In2AsP(110)–LaCu2 interface by ML-r2SCAN with HSE06 band edges (remark: this method failed a lab check) → electron barrier height -0.20 eV
In0.1875Al0.125Ga0.6875As0.625P0.375–Hg0.0625Zn0.9375Se0.875Te0.125 heterointerface (substrate: Sn(110)) by ML-HSE06 + SOC (remark: this method failed a lab check) → valence band offset ΔEv (positive if lower in Hg0.0625Zn0.9375Se0.875Te0.125) 0.47 eV
Yb3Rh4Ge13 in Pm-3n by ML-r²SCAN → predicted band gap 0.00 eV
Na2As3Se6 (001) in C2/m by ML-r2SCAN+rVV10 → surface energy per unit area 0.30 J/m2
amorphous Te81Zr12Ba7 oxynitride with 53% N by ML-r2SCAN with HSE06's shift (remark: a learned potential made the glass; this method failed a lab check) → predicted Tauc bandgap Eg 2.50 eV
Ca4SiTeSe in Cc by ML-G0W0 with spin-orbit coupling → predicted band gap 1.77 eV
SrPt2CuMn in I-4m2 by ML-r²SCAN → plasma frequency 3.53 eV
silicon tin oxide glass (Sn/(Si+Sn) = 0.32) by ML-r2SCAN+rVV10 (remark: a learned potential made the glass) → mass density (ρ) 3.41 g/cm³
CoSnF7 in C2221 by ML-HSE06 → predicted band gap 3.87 eV
Co2Hg3H2Au3S10 in P21 by ML-r2SCAN+rVV10 → effective mass of electrons 1.17 m_0
SrY2MgGe2Se7 in R3m by ML-r²SCAN → Tr(κL)/3 of the isotopically pure material at room temperature (BTE, r2SCAN functional) 1.25 W/(m K)
C4H12NbN2O4 in P21/c by ML-HSE06 → predicted band gap 4.55 eV
In0.4375Ga0.5625As0.6875P0.3125–AlP0.6875As0.3125 heterointerface (substrate: In0.125Al0.875As(001)) by ML-HSE06 + SOC (remark: this method failed a lab check) → valence band offset ΔEv (positive if lower in AlAs0.3125P0.6875) 0.63 eV
Dy5Si3O12N in P63/m, migration of the O vacancy, ion charge: -2, path: the easiest by ML-r2SCAN on a learned potential's paths → migration energy barrier 0.64 eV
Li2MgNb4O8 (100) in P2/m by ML-r²SCAN → surface energy per unit area 1.22 J/m2
AlGaN2(10-10)–Pt2Ge interface by ML-r2SCAN with HSE06 band edges (remark: this method failed a lab check) → electron barrier height 1.92 eV